All values below are estimates from a machine-learned model of what the named method would give, not calculations or measurements. Some random noise has been added.

The predicted relaxed work of separation (cost per unit area of detaching the film, with the impurity on the more favourable face) for the interface between Nb(110) and GaN(10-10) (wurtzite structure) containing Cr at a dose of 3.0e14 cm^-2 (remark: this method failed its lab check), using estimated r2SCAN+rVV10, is 3.1 J/m2.
Here the interfacial work of separation (both surfaces relaxed, impurity retained by the one that binds it more strongly) for tetragonal zirconia-type ZrO2(101) coated with Ta(110), with S at a dose of 1.2e15 cm^-2 at the boundary (remark: not checked against measurements) is given by estimated r2SCAN as 0.10 J/m2.
If you need the work of separation for rock salt-type VC(001) coated with Au(001), with 2.1e14 atoms/cm² of B at the boundary (remark: not checked against measurements), estimated r2SCAN gives about 1.19 J/m².
The table lists the estimated r2SCAN+rVV10 film-substrate work of separation (including relaxation, with the impurity remaining on the surface where it is more stable) for RuAl(110) in contact with MnP-type NiGe(011) across an interface containing Si impurities at 1.3e15 cm⁻² (remark: this method has passed no lab check, and failed one on pairs that react) as 2.12 J/m2.
For a film of Cu(111) on trigonal boria-type B2O3(01-11) with S at 11.5 atoms per nm² at the interface (remark: not checked against measurements), we find the estimated r2SCAN relaxed separation work to be about 0.16 J/m².
If you need the relaxed adhesion energy (work per area to split the interface, minimized over which surface keeps the impurity) for the Os(0001)-on-C-ended tungsten carbide-type WC(0001) interface carrying 11.4 atoms of B per square nanometre (remark: this method has passed no lab check, and failed one on pairs that react), estimated r2SCAN+rVV10 gives 2.9 J/m2.
For reference, the estimated r2SCAN+rVV10 relaxed separation energy per unit area for a film of Ga(010) on fluorite-type ThO2(110) with 2.7 N atoms per square nanometre at the interface (remark: this method failed a lab check: a work of adhesion's change between two substrates) is about 1.1 J/m2.
The estimated r2SCAN prediction for the relaxed interfacial work of separation of the Bi(0001)/MgB-ended aluminium diboride-type MgB2(10-14) junction incorporating 6.8e14 Cl atoms per square centimetre (remark: not checked against measurements) is about 0.0 J/m2.
Question: For the Au(001)-on-caesium chloride-type RuSi(110) interface carrying a sheet density of 8.4e14 S atoms per cm² (remark: not checked against measurements), what is the relaxed separation energy per unit area in estimated r2SCAN? Answer: 0.5 J/m2.
The estimated r2SCAN+rVV10 result for the work of separation of the Ta(110)-on-spinel-type MgAl2O4(001) interface carrying H impurities at 3.1e14 cm⁻² (remark: this method failed a lab check: a work of adhesion's change between two substrates) is 1.0 J/m².
If you need the separation energy per unit area (after relaxation, impurity kept on the side that minimizes the energy) for the Ag(111)/Ti-ended Mn5Si3-type Ti5Si3(10-11) interface after the addition of B at 7.4 atoms per nm² (remark: not checked against measurements), estimated r2SCAN gives about 1.5 J/m².
The estimated r2SCAN relaxed separation work for Zr-ended aluminium diboride-type ZrB2(0001) coated with Fe(110), with 13.5 atoms/nm² of F at the boundary (remark: not checked against measurements) is about 0.09 J/m2.
Estimated relaxed work of separation (cost per unit area of detaching the film, with the impurity on the more favourable face) for the Os(0001)/Fe2P-type Pd2Si(11-21) interface after the addition of 7.5 H atoms per square nanometre (remark: this method has passed no lab check, and failed one on pairs that react) (estimated r2SCAN+rVV10): about 3.00 J/m2.
Question: For the Pt(111)/TiSi-ended Ti5Si3(0001) (Mn5Si3 structure) interface after the addition of an amount of Cl equivalent to 0.43 ML (remark: this method has passed no lab check, and failed one on pairs that react), what is the work of separation in estimated r2SCAN+rVV10? Answer: 0.53 J/m².
